| Crystal | Symmetry | Theory | Estimated band gap [eV] |
|---|---|---|---|
| Ca2 N3 Ta1 | Cmc2_1 | ML-HSE06 | 3.8 |